| compound | space group | functional | spin polarisation of current [%] |
|---|---|---|---|
| Th7Zn7NiRh | P-1, triclinic | ML-r²SCAN | 0 |
| FePd4Rh3 | Pmmn, orthorhombic | ML-r²SCAN | 23 |
| Ba2NiIr | R3m, rhombohedral | ML-r²SCAN+rVV10 | 13 |
| Fe4Ga5Au | Fmmm, orthorhombic | ML-r²SCAN | 51 |
| CaInMn2O6 | C2/m, monoclinic | ML-r²SCAN+U | 100 |
| CuMnZn2Se4 | I-42m, tetragonal | ML-r²SCAN+rVV10 | 100 |
| Ni3Rh3Pt2 | C2/m, monoclinic | ML-r²SCAN | 4 |
| La4VN | Cmc21, orthorhombic | ML-r²SCAN | -2 |
| B1 NpSb | - | ML-r²SCAN+rVV10 | 50 |
| Y2AlV3Cu16Si2 | Cm, monoclinic | ML-r²SCAN | -5 |
| Fe2Ni2GeSi | Pmc21 | ML-r²SCAN | 60 |
| LaCoTl | P63/mmc, hexagonal | ML-r²SCAN | 27 |
| RuAuCo6 | Amm2 | ML-r²SCAN | 43 |
| EuSiGe2O7 | C2, monoclinic | ML-r²SCAN | 42 |
| Y24Hf7ZrMn8 | Cmcm, orthorhombic | ML-r²SCAN | 4 |
| Mn9V4Co3Pd36Pt12 | Cm, monoclinic | ML-r²SCAN | 18 |